Estimates, from a fitted model

# ML-estimated photoelectric threshold [eV]; ML-estimated band gap [eV]; ML-estimated thermal expansion coefficient [10⁻⁶/K]; ML-estimated thermal conductivity [W m⁻¹ K⁻¹]
CrCuSe4 = 5.6, 0.52, 11.7, 1.78
Sc3Si2I17 = 6.4, 2.28, 27.9, 0.69
Mg1.3Pb0.7O2 = 5.2, 3.41, 11.6, 3.49
Te0.2Se0.8Cl3.1 (P63/mcm) = 7.6, 2.85, 33.0, 0.70
Na5Be11SbAs8 = 3.5, 1.33, 17.4, 5.8
SbSe0.55Te1.45 = 4.7, 0.54, 17.3, 0.84
SrTi0.96Nb0.04O3 = 7.0, 3.17, 9.7, 8.5
Rb2Li2CdS3 = 4.8, 3.25, 23.5, 1.51
AlBN2 = 6.7, 6.08, 4.3, 46.7
ZrS0.7Se1.3 = 6.4, 1.31, 13.5, 5.7
Na3Y2I3Cl6 = 7.2, 4.66, 25.7, 0.81
Sb3N4 = 5.5, 1.63, 12.1, 8.3
Cs3As2I9 = 5.8, 1.97, 36.9, 0.317
fluorine = 11.6, 6.13, 44.1, 2.33
SnBH5Br3N2 = 6.1, 2.91, 29.1, 0.95
Cu1.59Tb0.41SnS3 (Cc) = 5.4, 1.22, 11.4, 0.81
Cu1.9Li0.1SiS3 = 5.9, 2.68, 9.6, 1.42
Mn2HgTeI3 = 6.1, 2.39, 17.9, 0.65
Ca6Ta2O11 = 6.5, 4.63, 10.6, 3.13
HfS1.9Te0.1 = 6.6, 1.47, 11.2, 4.45
Al5Sb3Se3 = 5.5, 1.65, 7.1, 4.62
SnO0.04C0.96H6NBr3 = 5.8, 2.09, 29.7, 0.88
SnS0.15Se1.85 = 6.4, 1.23, 12.2, 3.21
Ba0.97Nd0.03SnO3 = 6.7, 3.46, 9.1, 7.6